Surrogate-model predictions

A Sn dopant on a Hf site next to an interstitial N atom (Sn_Hf–Nᵢ) in monoclinic HfO₂ (No. 14) was studied in estimated HSE06, where its E_b for Sn_Hf[−2] + Nᵢ[−3] -> (Sn_Hf–Nᵢ)[−5] (energy released on pairing) equals -0.76 eV.
Within surrogate HSE06, a Ge dopant on a Sn site next to an O monovacancy (Ge_Sn–V_O) in rutile SnO₂ is found to have an E_b for Fermi energy at mid-gap (energy released on pairing) of 0.45 eV.